Estimates, from a fitted model

# ML-estimated highest phonon frequency [cm⁻¹]; ML-estimated hardness [GPa]
InSb4S8, 343 1.05
NbNiS4, 449 4.02
Mn0.782Pt0.138O, 552 6.2
OsCdCl, 328 2.54
BaAsSe, 254 2.36
GdFe4Sb12, 255 4.09
RbSeHfN, 596 4.27
ReI2Br2NCl, 841 1.17
Zr0.6Sn0.4SiS, 395 4.48
YOI, 524 3.22
Sr2KIO6, 719 3.49
CaH2CIO3, 3227 1.74
ZnK2I4, 187 0.435
Ga3Sc4NdO12, 730 11.4
K2PdBr0.5Cl3.5, 330 0.80
LuEuP2O8, 1100 9.2